None of the values below was calculated or measured; each is a machine-learned estimate of what the named method would yield. Some random noise has been added.

Our ML-estimated HSE06 estimate of the total cluster binding energy for the BSV complex in diamond cubic Si (Fd-3m) (remark: all defects neutral) is 3.8 eV.
Our ML-estimated r2SCAN+rVV10 estimate of the relaxed work of adhesion for the Bi(0001)/MgB-terminated MgB$_2$(10-14) stack with Mn at 1.33 monolayer coverage between the layers (remark: this method has passed no lab check, and failed one on pairs that react) is 1.6 J/m².
The ML-estimated HSE06 functional places the pairing energy (positive if bound) for neutral pair from neutral constituents for Na on Ge's site next to interstitial Co in rutile GeO2 (P42/mnm) at 5.8 eV.
When diamond-cubic Ge (Fd-3m) containing one Zn atom in an interstitial position attached to a complex of one vacancy and three Te on adjoining lattice sites is treated with ML-estimated HSE06, the sequential binding energy (energy with which the preformed neutral cluster holds one further neutral interstitial) is 2.2 eV.
The association energy for neutral defects (positive = bound) for Ni on Si's site next to interstitial N in diamond cubic Si (Fd-3m), according to ML-estimated HSE06, is 1.4 eV.
Q: What is the ML-estimated r2SCAN+rVV10 relaxed work of adhesion for a film of Cd(0001) on TiO2-terminated BaTiO$_3$(001) with C at 0.17 monolayer coverage at the interface (remark: this method failed a lab check: a work of adhesion's change between two substrates)? A: 0.7 J/m².
Next is an interface holding Ti at 1/4 monolayer coverage between W(110) and MoN(10-11) (remark: this method has passed no lab check, and failed one on pairs that react), where ML-estimated r2SCAN+rVV10 puts the relaxed film-substrate work of separation at about 4.84 J/m².
If ML-estimated HSE06 is used for a vacancy decorated with one C on adjacent substitutional sites in diamond cubic Si (Fd$\bar{3}$m) with an interstitial Pt atom attached, the resulting sequential binding energy (energy with which the preformed neutral cluster holds one further neutral interstitial) is 5.0 eV.
Question: For the Au_Ge–Pt_Ge center in rutile germanium dioxide (#136), what is the association energy (positive = bound) for neutral pair from neutral constituents in ML-estimated HSE06? Answer: about 0.2 eV.
For a vacancy of Al next to Be on La's site in rhombohedral LaAlO3 (R-3c), the association energy (> 0 is attractive) for neutral defects at the ML-estimated HSE06 level of theory is 0.9 eV.
When one Cu atom in an interstitial position at the plane of contact between Ti$_2$In$_5$ (relaxed from COD 7222709) and Si(111) (remark: an idealized interface) is treated with ML-estimated r²SCAN, the solute segregation energy (energy with the dopant at its preferred interface site less that with it in the semiconductor) is about -1.36 eV.
According to ML-estimated r²SCAN, the dopant segregation energy (best interface site relative to the semiconductor interior, negative if the interface is preferred) for NbIr$_3$ on Ge(110) with substitutional Be on the Ge site at the interface (remark: an idealized interface) equals -1.48 eV.
For the Al2As2V complex in diamond-cubic Ge (Fd-3m, cubic) (remark: all defects neutral), the overall binding energy at the ML-estimated HSE06 level of theory is 4.0 eV.
The binding energy (positive if they attract) (between neutral defects) obtained with ML-estimated HSE06 for the complex formed by an As substitutional on Ge and an Ag substitutional on Ge in zinc-blende Si0.5Ge0.5 (an ordered alloy) is 0.80 eV.
Within ML-estimated HSE06, the neutral-interstitial binding energy for silicon containing an interstitial Ti atom attached to the vacancy-dopant cluster B3V comes to 4.0 eV.
With ML-estimated HSE06, the binding energy (positive if they attract) (between neutral defects) for interstitial Co next to interstitial Fe in ZnTe (F-43m) is 1.8 eV.
What does ML-estimated r²SCAN give for the minimum segregation energy (interface minus semiconductor interior, at the most favourable site) of the Zn interstitial at the Si(001) face beneath a layer of amorphous Ba$_{0.8}$La$_{0.2}$O$_{1.1}$ (remark: an idealized interface; a learned potential made the glass)? about -1.2 eV.
